Surrogate-model predictions

{"formula": "Fm-3m TbTe(100)/Pa-3 RuTe2(100) interface", "xc": "estimated r2SCAN+rVV10", "remark": "this method failed a lab check: work of separation", "work of interfacial separation [J m-2]": 1.2}
{"formula": "P6_3/mcm Zr5Si3(0001)/Cmcm Pd3Te2(110) interface", "xc": "estimated r2SCAN+rVV10", "work of interfacial separation [J m-2]": 3.8}
{"formula": "Fd-3m ZrW2(111)/P6/mmm CoSn(0001) interface", "xc": "estimated r2SCAN+rVV10", "work of interfacial separation [J m-2]": 5.1}
{"formula": "P6/mmm TiB2(10-12)/Pnma PtSi(100) interface", "xc": "estimated r2SCAN+rVV10", "work of interfacial separation [J m-2]": 3.5}
{"formula": "P6_3/mmc Zr3Al3C5(0001)/P6_3/mmc InGaO3(10-10) interface", "xc": "estimated r2SCAN+rVV10", "remark": "this method failed a lab check: work of separation", "work of interfacial separation [J m-2]": 2.6}
{"formula": "P63/mmc AuSn(0001) on Cmcm TlI(001)", "xc": "estimated r2SCAN+rVV10", "remark": "this method failed a lab check: work of separation", "work of interfacial separation [J m-2]": 0.7}
{"formula": "I4/mmm WSi2(001)/P6_3/mmc InGaO3(10-12) interface", "xc": "estimated r2SCAN+rVV10", "remark": "this method failed a lab check: work of separation", "work of interfacial separation [J m-2]": 2.4}
{"formula": "Pnma NiSi(001)/I-4 ZnGa2S4(100) interface", "xc": "estimated r2SCAN+rVV10", "remark": "this method failed a lab check: work of separation", "work of interfacial separation [J m-2]": 1.2}